Estimated by a model fitted to DFT

| formula | space group | system | functional | remark | result |
|---|---|---|---|---|---|
| o-HfO2 | Pca21 | single Sn atom replacing Hf as a nearest neighbour of the Ta_Hf substitutional defect | ML-predicted HSE06 | - | E_B (neutral) 0.1 eV |
| 4H-SiC | - | one K atom in an interstitial position and one Cl atom in place of a host C atom on neighbouring sites | surrogate HSE06 | shallow levels aren't counted | +1/0 ionization level above the VBM 2.27 eV |
| α-Al2O3 | - | extra H atom between lattice sites with W on the Al sublattice as its nearest neighbour | ML-estimated HSE06 | - | binding energy (positive if they attract) (Fermi level at mid-gap) -0.18 eV |
| monoclinic ZrO2 | P21/c | hafnium replacing a zirconium atom next to interstitial nickel | ML-predicted HSE06 | - | binding energy of the -1 complex 0.1 eV |